Machine-learning estimates, not calculations

When the +1 state of the interstitial I atom in Y2O3 (bixbyite) is calculated with ML-estimated r2SCAN, the hopping barrier for long-range diffusion is 1.34 eV. We ran ML-estimated HSE06 on mobile interstitial Ti with charge +1 in ZnSe in F-43m (zinc-blende) and found that its migration energy is 1.35 eV. When diffusing B interstitials in the +1 charge state in HfO2 (monoclinic) is calculated with ML-HSE06, the hopping barrier for long-range diffusion is 1.32 eV. When the +5 state of Sb(i) in Cu2O (cuprite) is calculated with ML-r2SCAN, the migration barrier is 1.63 eV. We ran ML-estimated r2SCAN on substitutional Sn on the C sublattice diffusing with a C vacancy in rock-salt TiC and found that its rate-limiting migration barrier is 5.83 eV. We ran ML-estimated r2SCAN on substitutional Lu on the C sublattice diffusing with a C vacancy with charge -1 in 3C-SiC and found that its migration barrier is 5.13 eV. When B(i) [+3] in Si3N4 in P63/m (β-phase) is calculated with ML-predicted r2SCAN, the migration barrier is 0.59 eV. We ran ML-estimated r2SCAN on O-site N with an adjacent O vacancy, q = -1 in ZrO2 (tetragonal) and found that its migration barrier is 3.17 eV. When Fe_i, q = 0 in InGaZnO4 (ordered crystalline) is calculated with ML-estimated r2SCAN, the migration energy is 0.52 eV. When interstitial C [0] in litharge-type SnO is calculated with ML-HSE06, the diffusion barrier is 1.39 eV. When the -5 state of Lu substituting Ge and migrating via a Ge vacancy in rutile GeO2 is calculated with ML-estimated HSE06, the migration enthalpy is 2.68 eV. We ran surrogate r2SCAN on mobile interstitial Zr in charge state +4 in wurtzite GaN and found that its activation energy for migration is 1.68 eV.